Approximate values: calculated results with some random noise added.

Density functional theory with approximate r²SCAN puts the (+/0) defect level above the top of the valence band for a Cl–Mo defect pair (Cl<sub>Se</sub>–Mo<sub>W</sub>) in 2H-WSe<sub>2</sub> at about 0.70 eV.
The predicted binding energy of the complex ((V<sub>Ga</sub>-V<sub>P</sub>)′′ formed from V<sub>Ga</sub>′′′ + V<sub>P</sub><sup>•</sup>, energy cost of separating the pair) for a vacancy–vacancy defect pair (V<sub>Ga</sub>–V<sub>P</sub>) in zincblende GaP (remark: v_Ga can rearrange into a lower defect; v_P can rearrange into a lower defect), using approximate r²SCAN, is 1.87 eV.
Result for In for Si in plane 3 (site 2, with 4 Si as neighbours) at a contact of amorphous Ni0.50Si0.50 on Si, sample 3, approximate r2SCAN (VASP, relaxed, spin orbit: False) level, electron barrier height shift: about 0.2 eV.
System: Te migration by the vacancy mechanism in C (Fd-3m, diamond-cubic, on C's site, paired with a vacancy of C, charge 0) (remark: r2SCAN's barrier changed by -0.51 eV from the smaller supercell to the larger, so it may not be converged in the cell's size); functional: approximate r²SCAN; E<sub>m</sub> (3D): 10.82 eV.
Approximate r²SCAN | zinc substituted for aluminum or gallium at the interface between Al<sub>0.25</sub>Ga<sub>0.75</sub>As and the GaAs(001) substrate (incorporated dose: 1.56x10^14 at/cm2) | dopant energy on the Ga sublattice deep inside Al<sub>0.25</sub>Ga<sub>0.75</sub>As, relative to the primary interface site | about 0.0 eV
Approximate HSE metastable (2+/+) defect level below the bottom of the conduction band for a C–La defect pair (C<sub>O</sub>–La<sub>Hf</sub>) in baddeleyite-type HfO<sub>2</sub>: 2.9 eV.
Using approximate HSE, we find that the binding energy of the complex (neutral pair from neutral constituents, energy cost of separating the pair) for a N–Na defect pair (N<sub>O</sub>–Na<sub>i</sub>) in α-quartz SiO<sub>2</sub> (P3<sub>2</sub>21) is 5.2 eV.
Next is B in hcp Co at 500 K, where approximate r²SCAN puts the minimum segregation energy at about -1.42 eV.
Checked the approximate r²SCAN metastable (+/0) defect level above the top of the valence band for a Ge–H defect pair (Ge<sub>Si</sub>–H<sub>i</sub>) in 4H-SiC and got 2.5 eV.
Our approximate HSE06 with spin–orbit coupling estimate of the conduction-band edge of InAs above that of Al<sub>0.6875</sub>Ga<sub>0.3125</sub>As<sub>0.1875</sub>Sb<sub>0.8125</sub> for the Al<sub>0.6875</sub>Ga<sub>0.3125</sub>As<sub>0.1875</sub>Sb<sub>0.8125</sub>–InAs heterointerface (substrate: InAs(001)) is about -1.4 eV.
According to approximate HSE06 with spin–orbit coupling, the electron barrier height shift for B for Si in plane 3 (site 1, with 4 Si as neighbours) at a contact of amorphous Ni0.50Si0.50 on Si, sample 1 equals 0.43 eV.
When Pb incorporated on Ge or Si sites at the boundary between the Si<sub>0.5</sub>Ge<sub>0.5</sub> layer and the underlying Si(111) (incorporated dose: 0.65x10^14 at/cm2) (remark: the alloy is an ordered stand-in) is treated with approximate r²SCAN, the energy change on moving the impurity from bulk silicon to the interface is about 0.0 eV.
Note that the approximate HSE binding energy of the complex (neutral pair from neutral constituents, energy cost of separating the pair) for Y on Al's site next to interstitial O in alpha-Al2O3 (R-3c) is 0.84 eV.
